{"compound": "film of Os(0001) on B-type pentoxide-type Ta₂O₅(100)", "method": "ML-r2SCAN+rVV10 with HSE06 band edges", "Schottky barrier Φ_n [eV]": 1.35}
{"compound": "film of Pd(001) on rock salt-type LiCl(110)", "method": "ML-r2SCAN+rVV10 with HSE06 band edges", "Schottky barrier Φ_n [eV]": 4.14}
{"compound": "film of Nb(110) on monoclinic tungsten trioxide-type WO₃(−101)", "method": "ML-r2SCAN+rVV10 with HSE06 band edges", "Schottky barrier Φ_n [eV]": -0.11}
{"compound": "film of Ag(001) on β-YF3-type YF₃(010)", "method": "ML-r2SCAN+rVV10 with HSE06 band edges", "Schottky barrier Φ_n [eV]": 3.53}
{"compound": "film of Cd(0001) on Ca-ended orthorhombic perovskite-type CaSnO₃(010)", "method": "ML-r2SCAN+rVV10 with HSE06 band edges", "Schottky barrier Φ_n [eV]": 0.71}
{"compound": "film of Tl(0001) on orthorhombic perovskite-type SrSnO₃(001)", "method": "ML-r2SCAN+rVV10 with HSE06 band edges", "Schottky barrier Φ_n [eV]": 0.29}
{"compound": "film of K(110) on In₂O₃(110) (bixbyite type)", "method": "ML-r2SCAN+rVV10 with HSE06 band edges", "Schottky barrier Φ_n [eV]": -0.56}
{"compound": "film of Ru(0001) on fluorite-type SrF₂(111)", "method": "ML-r2SCAN+rVV10 with HSE06 band edges", "Schottky barrier Φ_n [eV]": 3.51}
{"compound": "Re(0001) on C(111) (diamond structure)", "method": "ML-r2SCAN+rVV10 with HSE06 band edges", "Schottky barrier Φ_n [eV]": 4.06}
{"compound": "film of Rh(001) on wolframite-type InTaO₄(−111)", "method": "ML-r2SCAN+rVV10 with HSE06 band edges", "Schottky barrier Φ_n [eV]": 2.30}
{"compound": "film of Co(0001) on zabuyelite-type Li₂CO₃(001)", "method": "ML-r2SCAN+rVV10 with HSE06 band edges", "Schottky barrier Φ_n [eV]": 4.28}
{"compound": "film of Cu(001) on fluorite-type ThO₂(111)", "method": "ML-r2SCAN+rVV10 with HSE06 band edges", "Schottky barrier Φ_n [eV]": 2.36}
{"compound": "film of La(001) on Hf-ended orthorhombic perovskite-type SrHfO₃(010)", "method": "ML-r2SCAN+rVV10 with HSE06 band edges", "Schottky barrier Φ_n [eV]": 0.90}
{"compound": "Ag(001) on InTaO4(010) (wolframite structure)", "method": "ML-r2SCAN+rVV10 with HSE06 band edges", "Schottky barrier Φ_n [eV]": 2.09}
{"compound": "film of Nb(110) on lithium niobate-type LiNbO₃(11−20)", "method": "ML-r2SCAN+rVV10 with HSE06 band edges", "Schottky barrier Φ_n [eV]": 0.76}
{"compound": "film of Ga(010) on monoclinic tungsten trioxide-type WO₃(001)", "method": "ML-r2SCAN+rVV10 with HSE06 band edges", "Schottky barrier Φ_n [eV]": 0.07}